# Properties predicted by machine learning for materials that may not exist (not first-principles results)

ML-r²SCAN on a learned potential's paths run on ZnIn2O4 (space group Imma), In migration by the vacancy mechanism, charge: 2, path: the easiest finished: activation barrier for hopping = 1.1 eV
ML-HSE06 on a learned potential's paths run on Sr2Ta2O7 (space group Cmc2_1, no. 36), strontium vacancy (V_Sr) diffusion, ion charge: 2, path: the easiest finished: activation barrier for hopping = 2.5 eV
ML-r²SCAN on a learned potential's paths run on SrAl2Zn3Si6O19 (space group P2, no. 3), oxygen vacancy (V_O) diffusion, ion charge: -2, path: the easiest finished: activation barrier for hopping = 1.1 eV
ML-r²SCAN on a learned potential's paths run on YFePdSi2 (space group I-4m2, no. 119), silicon diffusing interstitially, path: the easiest finished: activation barrier for hopping = 0.8 eV
ML-r²SCAN+rVV10 on a learned potential's paths run on NaTbP2S6 (space group P-1, no. 2), sulfur diffusing interstitially, path: the easiest finished: activation barrier for hopping = 0.6 eV
ML-r²SCAN on a learned potential's paths run on Mg5HfN5 (space group C2/m, no. 12), nitrogen diffusing interstitially, path: the easiest finished: activation barrier for hopping = 1.4 eV
ML-r²SCAN+rVV10 on a learned potential's paths run on Ge2Te3 (space group C2/m, no. 12), tellurium diffusing interstitially, path: the easiest finished: activation barrier for hopping = 0.4 eV
ML-r²SCAN on a learned potential's paths run on Cs3Nb2AsC15 (space group P-1, no. 2), arsenic vacancy (V_As) diffusion, path: the easiest finished: activation barrier for hopping = 1.4 eV
ML-r²SCAN on a learned potential's paths run on LiBGe (space group P6_3/mmc, no. 194), lithium vacancy (V_Li) diffusion, path: the easiest finished: activation barrier for hopping = 0.6 eV
ML-r²SCAN on a learned potential's paths run on Zn4O3Te (space group P-43m, no. 215), zinc diffusing interstitially, ion charge: 2, path: the easiest finished: activation barrier for hopping = 0.4 eV
ML-r²SCAN on a learned potential's paths run on NaAlO2 (space group R-3m, no. 166), sodium vacancy (V_Na) diffusion, ion charge: 1, path: the easiest finished: activation barrier for hopping = 0.6 eV
ML-HSE06 on a learned potential's paths run on Pb2Sr2Ge2O (space group I4/mmm, no. 139), lead diffusing interstitially, ion charge: 2, path: the easiest finished: activation barrier for hopping = 0.2 eV
ML-r²SCAN+rVV10 on a learned potential's paths run on Cs2MnCrS4 (space group Fddd, no. 70), cesium vacancy (V_Cs) diffusion, ion charge: 1, path: the easiest finished: activation barrier for hopping = 0.5 eV
ML-r²SCAN on a learned potential's paths run on GaGe2 (space group P6/mmm, no. 191), germanium vacancy (V_Ge) diffusion, path: the easiest finished: activation barrier for hopping = 0.3 eV
ML-r²SCAN on a learned potential's paths run on LaScO3 (space group Pm-3m, no. 221), oxygen vacancy (V_O) diffusion, ion charge: -2, path: the easiest finished: activation barrier for hopping = 0.4 eV
ML-r²SCAN+rVV10 on a learned potential's paths run on Sn5P2Se8 (space group P-3m1, no. 164), selenium vacancy (V_Se) diffusion, path: the easiest finished: activation barrier for hopping = 0.9 eV